rhombohedral CdZrBr6 (R-3m) | ML-r²SCAN+rVV10 | effective mass of holes 1.56 m0